Surrogate-model predictions for possibly hypothetical materials

Formula  Functional  Remark  Young's modulus of elasticity [GPa]
amorphous Lu76La24 oxide  ML-r2SCAN+rVV10  a learned potential made the glass  105
amorphous Hf21.5Al6.9B4.7Mg3.3O63.6  ML-r2SCAN+rVV10  a learned potential made the glass  140
amorphous Te26.9Y4W2.3O66.8  ML-r2SCAN+rVV10  a learned potential made the glass  47.4
amorphous Sn30.3Zn4.5O65.2  ML-r2SCAN+rVV10  a learned potential made the glass  126
amorphous Zn38.4Sn4.2Ga2.3Al1.9O53.2  ML-r2SCAN+rVV10  a learned potential made the glass  98
amorphous Al–Y–Si–Zr–O–N (15.4 at.% Al, 11.9 at.% Y, 8.5 at.% Si, 6.8 at.% Zr, 28.7 at.% O and 28.7 at.% N)  ML-r2SCAN+rVV10  a learned potential made the glass  144
amorphous Ti44Nb38Cu18 oxide  ML-r2SCAN+rVV10  a learned potential made the glass  93
amorphous B78Si19H3 at 1.987 g/cm³  ML-r2SCAN+rVV10  a learned potential made the glass  163
amorphous BSe (atomic ratio B:Se = 8:92)  ML-r2SCAN+rVV10  a learned potential made the glass  12.2
amorphous AgGeS (atomic ratio Ag:Ge:S = 65:8:27)  ML-r2SCAN+rVV10  a learned potential made the glass  45.9
amorphous Sn19.86Ge8.9Ga4.79Al0.68O65.75  ML-r2SCAN+rVV10  a learned potential made the glass  111
amorphous Sb29Te51Se20  ML-r2SCAN+rVV10  a learned potential made the glass  20.5
amorphous Cu41Nb24Ta24Si11 oxide  ML-r2SCAN+rVV10  a learned potential made the glass  76
amorphous ScPCO (atomic ratio Sc:P:C:O = 19:64:11:6, 2.024 g/cm3)  ML-r2SCAN+rVV10  a learned potential made the glass  77
ZrNiC glass (atomic ratio Zr:Ni:C = 76:19:5, 2.309 g/cm3)  ML-r2SCAN+rVV10  a learned potential made the glass  81
amorphous Si10.3Ga9.9Zn9.5Sn8.4O61.8  ML-r2SCAN+rVV10  a learned potential made the glass  95
CoZrTaNi glass (atomic ratio Co:Zr:Ta:Ni = 50:25:17:8)  ML-r²SCAN  a learned potential made the glass; the modulus is about 15% above a fully relaxed glass's  120
amorphous AgGaSeS (atomic ratio Ag:Ga:Se:S = 28:12:13:47)  ML-r2SCAN+rVV10  a learned potential made the glass  35.3
amorphous C59Si41 at 2.660 g/cm³  ML-r2SCAN+rVV10  a learned potential made the glass  266
amorphous Hf52Ti22Si20Zr6 oxide  ML-r2SCAN+rVV10  a learned potential made the glass  121
amorphous Zn57Ga24La19 oxide  ML-r2SCAN+rVV10  a learned potential made the glass  86
amorphous Ta55Al28Hf17 oxide  ML-r2SCAN+rVV10  a learned potential made the glass  109
amorphous CoSiH (atomic ratio Co:Si:H = 16:70:14, 2.004 g/cm3)  ML-r2SCAN+rVV10  a learned potential made the glass  93
amorphous La92Na8 oxide  ML-r2SCAN+rVV10  a learned potential made the glass  72
amorphous AgSbTe (atomic ratio Ag:Sb:Te = 9:17:74)  ML-r2SCAN+rVV10  a learned potential made the glass  24.0
amorphous NbSiTe (atomic ratio Nb:Si:Te = 26:30:44)  ML-r2SCAN+rVV10  a learned potential made the glass  39.8
amorphous SiTeSe (atomic ratio Si:Te:Se = 16:38:46)  ML-r2SCAN+rVV10  a learned potential made the glass  14.6
amorphous B–Hf–O–N (29.4 at.% B, 12 at.% Hf, 39.9 at.% O and 18.8 at.% N)  ML-r2SCAN+rVV10  a learned potential made the glass  93
amorphous AgAsSe (atomic ratio Ag:As:Se = 9:29:62)  ML-r2SCAN+rVV10  a learned potential made the glass  19.2
amorphous Zr55Sr45 oxide  ML-r2SCAN+rVV10  a learned potential made the glass  86
amorphous B22.8Si11.8P2.2O63.2  ML-r2SCAN+rVV10  a learned potential made the glass  35.0
amorphous Zn21.1Sn10.2Ta7.8O60.9  ML-r2SCAN+rVV10  a learned potential made the glass  106